# Neural-network predictions for possibly hypothetical materials

With ML-r2SCAN+rVV10, we obtain for Pna21 CdP2(100) on R-3m Bi2GeTe4(0001) (remark: this method failed a lab check) a work per unit area to separate the interface into two free surfaces of 0.4 J/m².
With ML-r2SCAN+rVV10, we obtain for an InGaP2(100) [zincblende (110)]/indium phosphide (100) junction, coincidence cell 4 (remark: this method failed a lab check) a work per unit area to separate the interface into two free surfaces of 1.4 J/m².
With ML-r2SCAN+rVV10, we obtain for a LiTa3O8(110)/silver subfluoride (10-10) junction (remark: this method failed a lab check) a work per unit area to separate the interface into two free surfaces of 1.1 J/m².
Calculations on a HoNiSb(110)/cubic germanium telluride (110) junction with ML-r2SCAN+rVV10 (remark: this method failed a lab check) yield a work per unit area to separate the interface into two free surfaces of 1.7 J/m².
With ML-r2SCAN+rVV10, we obtain for an orthorhombic strontium zirconate (010)/ScAl3N4(010) [wurtzite (11-20)] junction (remark: this method failed a lab check) a work per unit area to separate the interface into two free surfaces of 2.7 J/m².
Calculations on a magnesium telluride (10-10)/zinc germanium arsenide (101) junction with ML-r2SCAN+rVV10 (remark: this method failed a lab check) yield a work per unit area to separate the interface into two free surfaces of 0.6 J/m².
Calculations on a thulium oxide (110)/ScAlN2(100) [wurtzite (11-20)] junction with ML-r2SCAN+rVV10 (remark: this method failed a lab check) yield a work per unit area to separate the interface into two free surfaces of 2.0 J/m².
Calculations on a Ca2Ga2O5(010)/tungsten carbide (10-10) junction with ML-r2SCAN+rVV10 (remark: this method failed a lab check) yield a work per unit area to separate the interface into two free surfaces of 1.8 J/m².
Calculations on Fd-3m Ti2C(111) on C2/m As2Te3(001) with ML-r2SCAN+rVV10 (remark: this method failed a lab check) yield a work per unit area to separate the interface into two free surfaces of 3.3 J/m².
With ML-r2SCAN+rVV10, we obtain for a cubic cadmium selenide (110)/barium telluride (100) junction (remark: this method failed a lab check) a work per unit area to separate the interface into two free surfaces of 0.4 J/m².
Calculations on a Co2FeSi(100)/rubidium telluride (111) junction with ML-r2SCAN+rVV10 (remark: this method failed a lab check) yield a work per unit area to separate the interface into two free surfaces of 0.6 J/m².
Calculations on a ruthenium dioxide (110)/magnesium bromide (0001) junction with ML-r2SCAN+rVV10 (remark: this method failed a lab check) yield a work per unit area to separate the interface into two free surfaces of 0.2 J/m².
With ML-r2SCAN+rVV10, we obtain for a molybdenum diphosphide (010)/cubic cadmium selenide (111)A junction (remark: this method failed a lab check) a work per unit area to separate the interface into two free surfaces of 0.6 J/m².
With ML-r2SCAN+rVV10, we obtain for a Te2SO7(010)/cubic cadmium selenide (110) junction (remark: this method failed a lab check) a work per unit area to separate the interface into two free surfaces of 0.1 J/m².
Calculations on a platinum ditelluride (0001)/gallium arsenide (100) junction, coincidence cell 2 with ML-r2SCAN+rVV10 (remark: this method failed a lab check) yield a work per unit area to separate the interface into two free surfaces of 0.5 J/m².
Calculations on an aluminum(110)/Sr3Sn2O7(100) junction with ML-r2SCAN+rVV10 (remark: this method failed a lab check) yield a work per unit area to separate the interface into two free surfaces of 1.1 J/m².
With ML-r2SCAN+rVV10, we obtain for Fm-3m HoS(100) on Fd-3m LaPt2(110) (remark: this method failed a lab check) a work per unit area to separate the interface into two free surfaces of 2.0 J/m².
With ML-r2SCAN+rVV10, we obtain for a KDyS2(0001)/rubidium chloride (100) junction (remark: this method failed a lab check) a work per unit area to separate the interface into two free surfaces of 0.3 J/m².
Calculations on a hafnium monosilicide (210)/lanthanum niobate (22-1) junction, coincidence cell 2 with ML-r2SCAN+rVV10 (remark: this method failed a lab check) yield a work per unit area to separate the interface into two free surfaces of 1.5 J/m².
Calculations on a xenon(100)/LaCuO2(01-12) junction with ML-r2SCAN+rVV10 (remark: this method failed a lab check) yield a work per unit area to separate the interface into two free surfaces of 0.2 J/m².
Calculations on a tungsten carbide (10-10)/SnF3(100) junction with ML-r2SCAN+rVV10 (remark: this method failed a lab check) yield a work per unit area to separate the interface into two free surfaces of 0.3 J/m².
With ML-r2SCAN+rVV10, we obtain for F-43m ZnS(100) on R-3 ZnSnF6(01-12), fit 2 (remark: this method failed a lab check) a work per unit area to separate the interface into two free surfaces of 0.7 J/m².
Calculations on an indium arsenide (110)/barium orthotitanate (001) junction with ML-r2SCAN+rVV10 (remark: this method failed a lab check) yield a work per unit area to separate the interface into two free surfaces of 0.7 J/m².
With ML-r2SCAN+rVV10, we obtain for an aluminum antimonide (111)B/titanium nickel tin (110) junction (remark: this method failed a lab check) a work per unit area to separate the interface into two free surfaces of 2.2 J/m².
Calculations on a cubic carbon(100)/Y4C5(110) junction with ML-r2SCAN+rVV10 (remark: this method failed a lab check) yield a work per unit area to separate the interface into two free surfaces of 2.9 J/m².
Calculations on a cadmium fluoride (110)/barium metaplumbate (100) junction with ML-r2SCAN+rVV10 (remark: this method failed a lab check) yield a work per unit area to separate the interface into two free surfaces of 1.4 J/m².
Calculations on a copper dialuminide (101)/cubic cadmium sulfide (110) junction with ML-r2SCAN+rVV10 (remark: this method failed a lab check) yield a work per unit area to separate the interface into two free surfaces of 1.0 J/m².
Calculations on a PdZn(111) [Pm-3m]/Pt3Te4(0001) junction with ML-r2SCAN+rVV10 (remark: this method failed a lab check) yield a work per unit area to separate the interface into two free surfaces of 1.6 J/m².
Calculations on a boron phosphide (110)/CaPdF6(01-12) junction with ML-r2SCAN+rVV10 (remark: this method failed a lab check) yield a work per unit area to separate the interface into two free surfaces of 2.2 J/m².
Calculations on Cmcm La3TaO7(100) on F-43m GaAs(110) with ML-r2SCAN+rVV10 (remark: this method failed a lab check) yield a work per unit area to separate the interface into two free surfaces of 0.8 J/m².
With ML-r2SCAN+rVV10, we obtain for a magnesium oxide (100)/calcium orthostannate (010) junction (remark: this method failed a lab check) a work per unit area to separate the interface into two free surfaces of 1.1 J/m².
With ML-r2SCAN+rVV10, we obtain for a sodium fluoride (100)/Ba5Sb4(001) junction, coincidence cell 2 (remark: this method failed a lab check) a work per unit area to separate the interface into two free surfaces of 0.3 J/m².